Rough figures, taken from calculations and perturbed at random.

The change in the band discontinuities (Si0.75Ge0.25 minus silicon) obtained with approximate r2SCAN for substitutional Sn on Ge or Si sites at the Si0.75Ge0.25/Si(110) interface (0.6×10¹⁴ per cm²) (remark: the alloy is an ordered stand-in) is about 0.00 eV.
Method: approximate r2SCAN; property: highest saddle-point energy for solute jumps; structure: diffusion of Ca-site Cu via Ca vacancies in CaF2 (Fm-3m, fluorite-type, charge state -2, unpaired electrons: 1); value: about 1.3 eV.
Approximate r²SCAN (Ansatz, relaxing) puts the segregation energy per defect for the N-decorated Σ9(114) GB of W (interstitial position 1) at about -2.19 eV.
For trigonal CaZn2As2(0001) on top of tetragonal BaS3(100), the approximate r²SCAN+rVV10 with HSE06 band edges valence band offset (CaZn2As2 relative to BaS3) is about 1.51 eV.
Method: approximate r²SCAN (Ansatz, on a learned potential's structure, mesh ang: 48); property: segregation energy per defect; structure: the O-doped Mo Σ3(112) GB (substitution at the open site, 2-fold cell); value: -0.1 eV.
The predicted segregation energy with respect to a bulk site for a-Ti0.50Si0.50/Si contact sample 4 with C at interstitial site 2 of the amorphous film (1-fold coordinated by titanium), using approximate r²SCAN (VASP, relaxed, cutoff ev: 500), is -1.01 eV.
For a system consisting of diffusion of Nb-site Pt via Nb vacancies in Nb (Im-3m, bcc), the approximate r2SCAN highest saddle-point energy for solute jumps is about 1.70 eV.
System: 1T-PtTe2(0001) on an orthorhombic SrGd2O4(001) substrate (remark: this method failed a lab check: work of separation); functional: approximate r²SCAN+rVV10; work of separation (WoS): about 0.60 J/m².
